Machine-learning estimates, not calculations

| Compound | Space group | System | Method | Result |
|---|---|---|---|---|
| alpha-aluminum(III) oxide | R-3c, #167 | Al-site Ca paired with Al-site Ta | surrogate DFT-HSE06 | binding energy (positive if they attract) (Ca_Al(0) + Ta_Al(+2) → Ca_Al–Ta_Al(+2)) 0.47 eV |
| monoclinic gallium sesquioxide | - | O-site N paired with an O interstitial | surrogate DFT-HSE06 | binding energy (positive if they attract) (Fermi level at mid-gap) 0.78 eV |
| cubic Y2O3 | Ia-3 | La on Y's site next to Ta on Y's site | ML-estimated DFT-HSE06 | binding energy (positive if they attract) (La_Y(0) + Ta_Y(-1) → La_Y–Ta_Y(-1)) 0.27 eV |
| diamond cubic Si | Fd-3m | N on Si's site next to interstitial Si | ML-predicted DFT-HSE06 | binding energy (positive if they attract) (Fermi level at the valence band's top) 2.43 eV |
| hexagonal lanthanum sesquioxide | - | La-site Ca paired with an interstitial Li atom | estimated DFT-HSE06 | binding energy (positive if they attract) (Ca_La(-1) + Li_i(+1) → Ca_La–Li_i(0)) 0.4 eV |
| hafnium zirconate | Pc, #7 | O-site P paired with Hf-site Re, atomically ordered alloy | ML-estimated DFT-HSE06 | binding energy (positive if they attract) (P_O(-1) + Re_Hf(+1) → P_O–Re_Hf(0)) 1.1 eV |
| cubic Sc2O3 | Ia-3 | F on O's site next to S on O's site | ML-predicted DFT-HSE06 | binding energy (positive if they attract) (between neutral defects) 0.31 eV |
| bixbyite diindium trioxide | - | indium divacancy | ML-estimated DFT-HSE06 | binding energy (positive if they attract) (v_In(+1) + v_In(+1) → v_In–v_In(+2)) 1.19 eV |
| 4H-carborundum | - | C-site Be paired with Si-site P | estimated DFT-HSE06 | binding energy (positive if they attract) (Be_C(-2) + P_Si(+1) → Be_C–P_Si(-1)) 1.96 eV |
| monoclinic HfO2 | P21/c | Cu on Hf's site next to Sn on Hf's site | surrogate DFT-HSE06 | binding energy (positive if they attract) (Cu_Hf(0) + Sn_Hf(0) → Cu_Hf–Sn_Hf(0)) 0.22 eV |
| magnesium monoxide | - | Mg-site Sn paired with Mg-site Ti | ML-DFT-HSE06 | binding energy (positive if they attract) (Sn_Mg(-1) + Ti_Mg(0) → Sn_Mg–Ti_Mg(-1)) 0.45 eV |
| cuprite (red copper oxide) | - | O-site Si paired with an O vacancy | ML-predicted DFT-HSE06 | binding energy (positive if they attract) (Si_O(0) + v_O(0) → Si_O–v_O(0)) 0.29 eV |
| monoclinic ZrO2 | P21/c | Se on O's site next to interstitial Co | ML-predicted DFT-HSE06 | binding energy (positive if they attract) (Se_O(+2) + Co_i(+2) → Se_O–Co_i(+4)) -0.4 eV |
| aluminium nitride | - | N-site I paired with an interstitial Ni atom | ML-DFT-HSE06 | binding energy (positive if they attract) (I_N(+2) + Ni_i(+1) → I_N–Ni_i(+3)) -1.01 eV |
| alpha-quartz germanium(IV) oxide | P3121, #152 | Ge-site Hf paired with O-site S | ML-estimated DFT-HSE06 | binding energy (positive if they attract) (between neutral defects) -0.24 eV |
| diamond (carbon) | - | substitutional Se paired with substitutional Zn | surrogate DFT-HSE06 | binding energy (positive if they attract) (Se_C(+2) + Zn_C(0) → Se_C–Zn_C(+2)) 2.38 eV |
| zinc-blende GaAs | F-43m | Cd on Ga's site next to a vacancy of Ga | ML-predicted DFT-HSE06 | binding energy (positive if they attract) (Cd_Ga(-1) + v_Ga(-1) → Cd_Ga–v_Ga(-2)) 0.09 eV |
| zinc monoxide | - | Zn-site Sn paired with O-site Te | ML-DFT-HSE06 | binding energy (positive if they attract) (Sn_Zn(+1) + Te_O(0) → Sn_Zn–Te_O(+1)) 0.02 eV |
| gallium monophosphide | - | Ga-site C paired with an interstitial Co atom | ML-predicted DFT-HSE06 | binding energy (positive if they attract) (between neutral defects) 1.68 eV |
| indium gallium zinc oxide | P2/m, #10 | In-site As paired with Zn-site Zr, atomically ordered alloy | ML-estimated DFT-HSE06 | binding energy (positive if they attract) (between neutral defects) 0.34 eV |
| tetragonal strontium titanium trioxide | - | Sr-site Li paired with a Ti vacancy | surrogate DFT-HSE06 | binding energy (positive if they attract) (Li_Sr(-1) + v_Ti(0) → Li_Sr–v_Ti(-1)) 0.27 eV |
| wurtzite GaN | P63mc | F on N's site next to Mo on Ga's site | estimated DFT-HSE06 | binding energy (positive if they attract) (F_N(+2) + Mo_Ga(0) → F_N–Mo_Ga(+2)) 0.48 eV |
| quartz (silicon(IV) oxide) | P3221, #154 | Si-site Al paired with an interstitial C atom | ML-predicted DFT-HSE06 | binding energy (positive if they attract) (Al_Si(-1) + C_i(-2) → Al_Si–C_i(-3)) -1.15 eV |
| rutile tin(IV) oxide | P42/mnm, #136 | Sn-site Na paired with an interstitial C atom | ML-DFT-HSE06 | binding energy (positive if they attract) (Na_Sn(-2) + C_i(+4) → Na_Sn–C_i(+2)) 5 eV |